Estimated by a model fitted to DFT

| Crystal | Theory | Remark | Work of separation [J/m^2] |
|---|---|---|---|
| I4/mmm SrGa4(112) on P-4m2 InGaSb2(100) [zincblende (110)] | ML-estimated r2SCAN+rVV10 | this method failed a lab check: work of separation | 0.87 |
| Pm-3m ErMg(111) on P63/mmc Na3Sb(0001) | ML-estimated r2SCAN+rVV10 | this method failed a lab check: work of separation | 1.13 |